amorphous As44Te32Se24 / ML-r2SCAN+rVV10 (remark: a learned potential made the glass) / volumetric mass density 4.99 g/cm3
Ag15CuV8B8O32 [C2, #5] / ML-r2SCANh / E_form -1.81 eV/atom
film of Al3Ti on amorphous HfSiO4 / ML-r2SCAN meta-GGA (remark: a learned potential made the glass; this method failed a lab check) / effective metal work function 3.90 eV
(10-10) Si2Se3 surface [P6122, #178] / ML-r2SCAN meta-GGA / ionisation energy 5.83 eV
(21-3) Ba2CrO4 surface [P21/m, #11] / ML-r2SCAN meta-GGA / γ_surf 0.55 J m⁻²
Tl2Ni2GeBO7 [R3, #146] / ML-r2SCAN+U / m_h* 4.6 m₀
NiBi2/SiGe(001) / ML-r2SCAN with HSE06 band edges (remark: this method failed a lab check) / barrier height Φ_Bn 0.75 eV
Bi(0001)/Mg2SiO4(100) interface / ML-r2SCAN+rVV10 (remark: this method failed a lab check) / reversible work per unit area to separate the interface into two free surfaces 0.39 J m⁻²
film of crystalline Sn3TiC4 on amorphous Al2O3, interfacial oxygen 7 nm⁻² / ML-r2SCAN meta-GGA (remark: a learned potential made the glass; this method failed a lab check) / effective metal work function 4.63 eV
(001) ordered Ba0.75Sr0.25Bi2Rh surface [P4mm, #99] / ML-r2SCAN+rVV10 / work function φ 2.69 eV
orthorhombic InSbS3(001) with a rhombohedral Al2O3(0001) overlayer / ML-r2SCAN+rVV10 (remark: this method failed a lab check) / work per unit area to separate the interface into two free surfaces 0.49 J m⁻²
a-SiO2/a-HfO2 (oxide layer: 75% V + 25% Ca) / ML-r2SCAN meta-GGA (remark: a learned potential made the glass; this method failed a lab check; the HfO2 is largely crystalline) / gate threshold voltage shift -0.361 V